Within ML-r2SCAN+rVV10 with HSE06 band edges, monolayer HfSe2 on TiSe2 (remark: this method failed a lab check) is found to have a φ_Bn of 0.7 eV. FrIF2 (R-3m, #166) was studied in ML-DFT-HSE06, where its estimated energy band gap equals 4.0 eV. Within ML-DFT-r2SCAN, SrPdSiO5 (C2/c) is found to have an effective mass of a hole (m*_h) of 1.9 m0. Within ML-r2SCAN+rVV10, non-crystalline Cr13H49N11S27 (2.086 g/cm3) (remark: a learned potential made the glass) is found to have a Young's modulus of elasticity of 61 GPa. Zr8O13 (R-3, #148) was studied in ML-DFT-r2SCAN, where its r2SCAN-calculated ε_inf equals 10. Within ML-r2SCAN+rVV10, Im-3m Fe(110) on P42/mnm Ti2N(110) (remark: this method failed a lab check) is found to have a work of separation W_sep of 4.0 J m-2. InP(100) covered by BaSiN2(010) was studied in ML-r2SCAN+rVV10 (remark: this method failed a lab check), where its work of separation W_sep equals 0.8 J m-2. The (22-1) surface of LaB3O6 (C2/c) (from the bulk band edges) was studied in ML-DFT-HSE06, where its ionization energy equals 7.9 eV. Within ML-DFT-r2SCAN, La3In2Co3Ge7(001) surface (I4/mmm, #139) is found to have a surface energy σ of 0.9 J m-2. CsCuO (Pnma) was studied in ML-r2SCAN+U and HSE06, where its static dielectric constant ε_0 equals 7. Within ML-DFT-HSE06, TaTiNbSbTe6 (P-1, #2) is found to have an estimated energy band gap of 0.1 eV. MnNi2 (C2/m, #12) was studied in ML-DFT-r2SCAN, where its ρ(300 K) equals 9 μΩ·cm. the P(010)/hexagonal HfSe2(0001) interface, coincidence cell 2 was studied in ML-r2SCAN+rVV10 with HSE06 band edges, where its VBO (film relative to the substrate) equals 1.0 eV. KBaPaO4(100) surface (I4mm, #107) was studied in ML-DFT-r2SCAN, where its ionization energy equals 3.9 eV. Within an ML model of a dielectric-dependent hybrid with spin–orbit coupling, the interface of β-Al1.25In0.5Ga0.25O3 with β-Al1.25In0.25Ga0.5O3 grown on β-Al0.5In0.25Ga1.25O3(010) (remark: this method failed a lab check) is found to have a VBO (first layer relative to the second layer) of 0.0 eV. Fm-3m SrF2(111) on P21/c SrNb2O6(010), fit 2 was studied in ML-r2SCAN+rVV10 (remark: this method failed a lab check), where its work of separation W_sep equals 0.9 J m-2. amorphous Nb93As7 oxide was studied in ML-r2SCAN with HSE06's shift (remark: a learned potential made the glass; this method failed a lab check), where its estimated Tauc gap equals 4.1 eV. Within ML-r2SCAN+rVV10, CH6S8P2Pu (P2_1/c, #14) is found to have an effective mass of a hole (m*_h) of 6 m0. Within ML-r2SCAN+rVV10, Cs3RbK4Br8 (R-3m) is found to have a ΔE_f of -2.0 eV/atom. amorphous N80Mg20 was studied in ML-DFT-r2SCAN (remark: a learned potential made the glass; the modulus is about 15% above a fully relaxed glass's), where its Young's modulus of elasticity equals 63 GPa. Pr7N5Mg (Cmcm, #63) was studied in ML-DFT-r2SCAN, where its ΔE_f equals -1.2 eV/atom. Ni(111) on NiSi(011) (MnP structure) was studied in ML-r2SCAN+rVV10 (remark: this method failed a lab check), where its work of separation W_sep equals 3.8 J m-2. The (11-1) surface of SnAs2O7 (P21) was studied in ML-RPBE, where its ΔE_C (RPBE) equals 4.0 eV. Within ML-DFT-r2SCAN, non-crystalline Al0.7P0.21K0.09O1.62 (remark: a learned potential made the glass) is found to have a static relative permittivity of 6.5. Within ML-DFT (LDA), Er3U6MnAs3Pd3 (Pnma, #62) (remark: 4f levels left out) is found to have an estimated energy band gap of 0.0 eV. Hf6AgTe5 (C2/m, #12) was studied in ML-r2SCAN+rVV10, where its shear modulus G equals 42 GPa. Within ML-r2SCAN+rVV10, SnBi2Te4(0001) surface (R-3m, #166) (from the bulk band edges) is found to have an ionization energy of 5.0 eV. Within ML-DFT-r2SCAN, Sr5OSe4 (I-4m2) is found to have a r2SCAN-BTE orientationally averaged lattice thermal conductivity at room temperature in the isotopically pure limit of 2.5 W/(m K). non-crystalline Ge12In24S17Sb47 was studied in ML-r2SCAN+rVV10 (remark: a learned potential made the glass), where its mass density (ρ) equals 5.8 g/cc. Within ML-r2SCAN+rVV10, Pb(001) on ZnF2(100) (rutile structure) (remark: this method failed a lab check) is found to have a work of separation W_sep of 0.3 J m-2. the interface of BaTiO3 with K0.5Na0.5Ta0.5Nb0.5O3 grown on K0.5Ag0.5NbO3(001) was studied in an ML model of a dielectric-dependent hybrid with spin–orbit coupling (remark: this method failed a lab check), where its VBO (first layer relative to the second layer) equals 0.3 eV. Within ML-DFT-r2SCAN, the (110) surface of ZnSe2 (Pna21) is found to have a surface energy σ of 0.3 J m-2.